Throughout this document, values are a machine-learned model's estimates of what the named functional would produce, not calculations or measurements. Some random noise has been added.

When W(110) in contact with NbN(110) (rock salt structure) across an interface containing H at an areal density of 12.2 nm^-2 (remark: not checked against measurements) is treated with estimated r2SCAN, the relaxed interfacial work of separation is about 2.3 J/m2.
Modelling ZrSiO4 containing Mo occupying one Si site and an extra Ni atom between lattice sites as nearest neighbours with estimated HSE06, one finds that the binding energy (drop in energy from two distant neutral defects to one neutral pair) is 4.9 eV.
Next is substitutional N on the Ge site where TiSi2 meets Ge(001) (remark: an idealized interface), where estimated r2SCAN puts the segregation energy per dopant atom at -2.4 eV.
Checked the estimated r2SCAN interfacial segregation energy for one O atom in an interstitial position at the Ge(111) face beneath a layer of Ni2B (relaxed from COD 1511265) (remark: an idealized interface) and got 0.2 eV.
Based on estimated r2SCAN, the best-site segregation energy (interface minus semiconductor interior) for the TaC (rock salt)/Si(110) interface with the Fe interstitial (remark: an idealized interface) is estimated at about -2.5 eV.
If estimated HSE06 is used for a vacancy with two Be and one Ge on neighbouring lattice sites in Si (remark: all defects neutral), the resulting cumulative binding energy is 3.91 eV.
Q: What is the estimated HSE06 pair binding energy (energy of the isolated neutral defects minus that of the neutral pair) for Cr on the Ge sublattice adjacent to the Sn-on-Si substitution in SiGe, ordered as zinc blende (the real alloy is random)? A: 0.8 eV.
For reference, the estimated r2SCAN segregation energy (dopant energy at the best interface site minus that inside the semiconductor) for one Se atom in place of a host Si atom at the Si(111) face beneath a layer of Ti3Pt5 (relaxed from COD 1522192) (remark: an idealized interface) is -1.52 eV.
Estimated r2SCAN interfacial work of separation (both surfaces relaxed, impurity retained by the one that binds it more strongly) for baddeleyite-type ZrO2(001) covered first with an amount of Mg equivalent to 0.87 ML and then with Pt(111) (remark: not checked against measurements): 1.3 J/m².
For the Cl interstitial held at a monovacancy with four Sn substituted in its first shell in silicon, estimated HSE06 gives the interstitial trapping energy (energy before capture minus energy after, neutral charge states throughout) as 1.6 eV.
The estimated HSE06 prediction for the pair stabilization energy (energy saved by combining two neutral defects into a neutral complex) of a pair of adjacent defects in Ge (Fd-3m) comprising a single Te atom replacing Ge and a single Au atom replacing Ge is 2.1 eV.
